Neural-network predictions for possibly hypothetical materials (not simulated directly).

non-crystalline Si0.62Mg0.38O1.62 by ML-r2SCAN+rVV10 (remark: a learned potential made the glass) -> material density 2.61 g/cm^3
β-Al0.25In0.25Ga1.5O3/β-Ga1.25Al0.75O3 interface, pseudomorphic on β-Al0.25Ga1.75O3(001) by an ML model of a dielectric-dependent hybrid + SOC (remark: this method failed a lab check) -> valence band offset ΔEv (positive if lower in β-Al0.75Ga1.25O3) 0.07 eV